A fitted model's guesses for materials that may not exist

We ran ML-DFT-HSE06 on tetragonal MnNaP [P4/nmm] and found that its ε_inf is 7.42.